Rough figures, taken from calculations and perturbed at random

compound; space group; case; theory; binding energy with pair and constituents neutral [eV]
4H-SiC; P63mc; nearest-neighbour configuration of the Al-on-Si substitution and Sc occupying one Si site; approximate HSE06; 0.45